{"compound": "Cu2Gd2LaO10PrSn", "space_group": "P2_1, No. 4", "method": "ML-r2SCAN+U", "formation energy [eV/atom]": -2.78}
{"compound": "Co4GePd3 (011)", "space_group": "Pm, No. 6", "method": "ML-RPBE", "adsorption energy of H by RPBE [eV]": -0.35}